Surrogate-model predictions

Compound & Method & Remark & Work of separation [J/m²] \\
\hline
Im-3m Na (110)/P63/mmc Ta4AlC3 (0001) junction & estimated r2SCAN+rVV10 & - & 1.4 \\
CuAu(101) on MgSiN2(100) (β-NaFeO2 structure) & estimated r2SCAN+rVV10 & this method failed its lab check & 1.6 \\
P-62m Pt2Ge (11-21)/F-43m HoNiSb (110) junction & estimated r2SCAN+rVV10 & this method failed a lab check: work of separation & 2.4 \\
Cmc21 K2Se3 (010)/P-1 HfZrO4 (001) [baddeleyite (001)] junction & estimated r2SCAN+rVV10 & - & 0.7 \\
Pm-3n V3Sn (100)/C2/m NbSb2 (001) junction & estimated r2SCAN+rVV10 & - & 3.3 \\
P63/mmc TiSe (10-10)/Fm-3m Co (111) junction & estimated r2SCAN+rVV10 & - & 2.7 \\
Im-3m Fe(100) on C2/m BaBiO3(010) & estimated r2SCAN+rVV10 & this method failed a lab check: work of separation & 2.5 \\
Fd-3m TiW (110) [bcc (110)]/F-43m BP (111)B junction & estimated r2SCAN+rVV10 & this method failed a lab check: work of separation & 3.3 \\
Be(0001) on Sc2O3(110) (bixbyite structure) & estimated r2SCAN+rVV10 & this method failed a lab check: a work of adhesion's change between two substrates & 1.4 \\
C2/m Pt3Si (10-1)/Fm-3m Ir (110) junction & estimated r2SCAN+rVV10 & - & 4.5 \\
R-3m Sb (01-15)/Pm-3m NbIr3 (110) junction & estimated r2SCAN+rVV10 & - & 3.1 \\
Fm-3m Pb (100)/R-3c Al2O3 (0001) junction & estimated r2SCAN+rVV10 & this method failed a lab check: work of separation & 0.8 \\